Estimated by a model fitted to DFT

We ran surrogate DFT-HSE06 on Ag on Zn's site next to Hf on Zn's site in wurtzite ZnO (P63mc) (remark: shallow levels aren't counted) and found that its trap depth E_c − E_t (+2/+1) is 2.2 eV. We ran ML-estimated DFT-HSE06 on a La–vacancy defect pair (La(B)–V(N)) in h-boron nitride (P63/mmc, hexagonal) (remark: shallow levels aren't counted) and found that its trap depth E_c − E_t (+2/+1) is 5.2 eV. When a C–Sb defect pair (C(Ti)–Sb(Ti)) in rutile titania is calculated with ML-estimated DFT-HSE06 (remark: shallow levels aren't counted), the trap depth E_c − E_t (+2/+1) is 2.96 eV. When an In–Zn defect pair (In(Zr)–Zn(Hf)) in ordered Hf0.5Zr0.5O2 (Pc, monoclinic) (alloy in an ordered configuration) is calculated with ML-DFT-HSE06 (remark: shallow levels aren't counted), the trap depth E_c − E_t (+1/0) is 5.01 eV. We ran ML-predicted DFT-HSE06 on In on Hf's site next to a vacancy of Hf in HfO2 (Pca21) (remark: shallow levels aren't counted) and found that its trap depth E_c − E_t (0/−1) is 4.99 eV. We ran surrogate DFT-HSE06 on S on O's site next to interstitial Ni in monoclinic ZrO2 (P21/c) (remark: shallow levels aren't counted) and found that its trap depth E_c − E_t (+4/+2) is 3.63 eV. When a Na–Ni defect pair (Na(i)–Ni(i)) in sapphire (aluminum oxide) is calculated with estimated DFT-HSE06 (remark: shallow levels aren't counted), the trap depth E_c − E_t (0/−1) is 0.63 eV. When a W–Cu defect pair (W(Ce)–Cu(i)) in ceria (cerium dioxide) (Fm-3m, cubic) is calculated with surrogate DFT-HSE06 (remark: shallow levels aren't counted), the trap depth E_c − E_t (+1/0) is 0.43 eV. We ran surrogate DFT-HSE06 on an As–N defect pair (As(C)–N(i)) in diamond (carbon) (remark: shallow levels aren't counted) and found that its trap depth E_c − E_t (+2/+1) is 4.85 eV. We ran surrogate DFT-HSE06 on a Cl–K defect pair (Cl(S)–K(i)) in tungstenite (tungsten disulphide) (P63/mmc, hexagonal) (remark: shallow levels aren't counted) and found that its trap depth E_c − E_t (+2/+1) is 0.77 eV. When a Sc–Si defect pair (Sc(Si)–Si(i)) in α-quartz silicon dioxide is calculated with ML-DFT-HSE06 (remark: shallow levels aren't counted), the trap depth E_c − E_t (+2/+1) is 7.41 eV. We ran ML-estimated DFT-HSE06 on a C–Fe defect pair (C(Ga)–Fe(i)) in GaN (gallium(III) nitride) (remark: shallow levels aren't counted) and found that its trap depth E_c − E_t (+1/0) is 0.08 eV. We ran surrogate DFT-HSE06 on a Ga–Be defect pair (Ga(O)–Be(i)) in bixbyite indium(III) oxide (remark: shallow levels aren't counted) and found that its trap depth E_c − E_t (+5/+3) is 1.27 eV. When a Ca–Ga defect pair (Ca(Sn)–Ga(Sn)) in cassiterite (stannic oxide) is calculated with ML-estimated DFT-HSE06 (remark: shallow levels aren't counted), the trap depth E_c − E_t (−1/−2) is 1.33 eV. When an Al–Sc defect pair (Al(Y)–Sc(Y)) in C-type yttria is calculated with estimated DFT-HSE06 (remark: shallow levels aren't counted), the trap depth E_c − E_t (0/−1) is 0.35 eV. We ran surrogate DFT-HSE06 on a C–Li defect pair (C(O)–Li(i)) in wurtzite beryllia (P63mc, hexagonal) (remark: shallow levels aren't counted) and found that its trap depth E_c − E_t (0/−1) is 5.56 eV. When a K–H defect pair (K(Ge)–H(i)) in Ge (germanium) is calculated with surrogate DFT-HSE06 (remark: shallow levels aren't counted), the trap depth E_c − E_t (0/−1) is 0.24 eV. When an O–Se defect pair (O(Si)–Se(C)) in 4H-silicon carbide (P63mc, hexagonal) is calculated with ML-DFT-HSE06 (remark: shallow levels aren't counted), the trap depth E_c − E_t (+2/+1) is 1.41 eV. We ran ML-DFT-HSE06 on Te on As's site next to interstitial Co in zinc-blende GaAs (F-43m) (remark: shallow levels aren't counted) and found that its trap depth E_c − E_t (+2/0) is 0.07 eV.